Estimates for ideal, clean interfaces

formula & functional & remark & ideal work of separation [J m⁻²] \\
\hline
Al(001)/KCl(001) (rock salt structure) & surrogate r²SCAN+rVV10 & this method failed a lab check: a work of adhesion's change between two substrates & 0.3 \\
C-type Gd$_{2}$O$_{3}$(110)/monoclinic ZrSe$_{3}$(001) junction & surrogate r²SCAN+rVV10 & - & 1 \\
tetragonal MnPd(001)/monoclinic Ni$_{3}$Sn$_{4}$(001) junction & surrogate r²SCAN+rVV10 & - & 3.5 \\
P4/mcc NbTe4(100) on Pmn21 AgCd2GaS4(100) & surrogate r²SCAN+rVV10 & this method failed a lab check: work of separation & 0.5 \\
monoclinic Nb$_{2}$Se(001)/triclinic CaGe$_{2}$O$_{5}$(010) junction & surrogate r²SCAN+rVV10 & this method failed a lab check: work of separation & 0.7 \\
orthorhombic TlAgTe(001)/hexagonal BN(0001) junction & surrogate r²SCAN+rVV10 & - & 0.2 \\
D022 NbGa$_{3}$(101)/cubic Mg$_{2}$Sn(110) junction & surrogate r²SCAN+rVV10 & this method failed a lab check: work of separation & 1.8 \\
Ca(001)/TaN(110) (rock salt structure) & surrogate r²SCAN+rVV10 & this method has passed no lab check, and failed one on pairs that react & 2.9 \\